Estimates for ideal, clean interfaces

| crystal | theory | remark | work of separation W<sub>sep</sub> [J/m^2] |
|---|---|---|---|
| cubic Pd<sub>16</sub>S<sub>7</sub>(110) on rhombohedral KSmS<sub>2</sub>(10-14) | estimated r2SCAN+rVV10 | this method failed a lab check: work of separation | 1.19 |
| V(110) on Mo-ended Mo2B(001) (CuAl2 structure) | estimated r2SCAN+rVV10 | this method has passed no lab check, and failed one on pairs that react | 5.65 |
| Rh(001) on HfC(001) (rock salt structure) | estimated r2SCAN+rVV10 | this method has passed no lab check, and failed one on pairs that react | 3.87 |
| orthorhombic Rh<sub>2</sub>S<sub>3</sub>(010) on cubic InAs(110) | estimated r2SCAN+rVV10 | - | 1.24 |
| P21/c Ca3WO6(10-1) on Pnma LaScO3(001) | estimated r2SCAN+rVV10 | - | 2.78 |
| orthorhombic Ir<sub>3</sub>Si<sub>4</sub>(100) on tetragonal TmOI(001) | estimated r2SCAN+rVV10 | this method failed a lab check: work of separation | 0.55 |
| Bi(0001) in contact with TiO<sub>2</sub>(001) (anatase structure) | estimated r2SCAN+rVV10 | this method failed a lab check: a work of adhesion's change between two substrates | 0.34 |
| orthorhombic AuSn<sub>4</sub>(110) on tetragonal TaTe<sub>4</sub>(100) | estimated r2SCAN+rVV10 | - | 0.58 |
| Au(001) in contact with Ti-terminated Ti<sub>2</sub>AlN(0001) (211 MAX type) | estimated r2SCAN+rVV10 | this method has passed no lab check, and failed one on pairs that react | 4.43 |
| orthorhombic W<sub>2</sub>C(010) on tetragonal MoSi<sub>2</sub>(110) | estimated r2SCAN+rVV10 | - | 4.59 |
| orthorhombic V<sub>3</sub>B<sub>4</sub>(110) on cubic HoTe(100) | estimated r2SCAN+rVV10 | - | 2.09 |
| tetragonal MnAl(001) on hexagonal Os(0001) | estimated r2SCAN+rVV10 | - | 5.02 |
| cubic HfN(100) on cubic Pb(100) | estimated r2SCAN+rVV10 | - | 1.32 |
| trigonal Sb<sub>2</sub>Te(0001) on hexagonal Co(0001) | estimated r2SCAN+rVV10 | - | 1.63 |
| tetragonal BaNb<sub>7</sub>O<sub>9</sub>(001) on hexagonal ZrB<sub>2</sub>(10-11) | estimated r2SCAN+rVV10 | - | 1.82 |
| cubic VRh<sub>3</sub>(100) on rhombohedral NaN<sub>3</sub>(11-20) | estimated r2SCAN+rVV10 | this method failed a lab check: work of separation | 1.16 |
| Pm-3m SrMg(111) on Pm-3m YbIn(111) | estimated r2SCAN+rVV10 | - | 2.01 |
| tetragonal BaO<sub>2</sub>(001) on monoclinic SrNb<sub>2</sub>O<sub>6</sub>(010) | estimated r2SCAN+rVV10 | - | 0.67 |
| orthorhombic perovskite LaCrO3(100) covered by orthorhombic LaFeO3(100) | estimated r2SCAN+rVV10 | - | 3.02 |
| cubic HfC(100) on tetragonal Mo<sub>2</sub>B(211) | estimated r2SCAN+rVV10 | - | 3.44 |
| cubic LaH<sub>2</sub>(110) on cubic Al(111) | estimated r2SCAN+rVV10 | - | 1.21 |
| Sb(0001) in contact with SrHfO<sub>3</sub>(001) (orthorhombic perovskite type) | estimated r2SCAN+rVV10 | this method failed a lab check: a work of adhesion's change between two substrates | 0.45 |
| rhombohedral Ti<sub>5</sub>Al<sub>2</sub>C<sub>3</sub>(0001) on cubic ScNi<sub>2</sub>(111) | estimated r2SCAN+rVV10 | - | 4.49 |
| hexagonal GaN(11-20) on orthorhombic Ca<sub>2</sub>Sn(001) | estimated r2SCAN+rVV10 | - | 1.45 |
| P4/mmm NbRu(101) on Fm-3m LiBr(110) | estimated r2SCAN+rVV10 | this method failed a lab check: work of separation | 0.78 |
| cubic Al(110) on hexagonal ThNi<sub>2</sub>(0001) | estimated r2SCAN+rVV10 | - | 3.8 |
| Y(0001) on AlPO4(10−12) (berlinite structure) | estimated r2SCAN+rVV10 | this method failed a lab check: a work of adhesion's change between two substrates | 1.94 |
| orthorhombic Cu<sub>3</sub>PSe<sub>4</sub>(010) on hexagonal ZnS(10-10) | estimated r2SCAN+rVV10 | - | 0.54 |
| orthorhombic NiB(010) on rhombohedral Sr<sub>3</sub>V<sub>2</sub>O<sub>8</sub>(01-12) | estimated r2SCAN+rVV10 | this method failed a lab check: work of separation | 0.61 |
| Pt(111) in contact with IrSi(011) (MnP type) | estimated r2SCAN+rVV10 | this method has passed no lab check, and failed one on pairs that react | 3.56 |
| hexagonal Zr(10-11) on cubic TiN(100) | estimated r2SCAN+rVV10 | - | 3.47 |
| P63/mmc Ho(0001) on P2/c InNbO4(010) | estimated r2SCAN+rVV10 | this method failed a lab check: work of separation | 3 |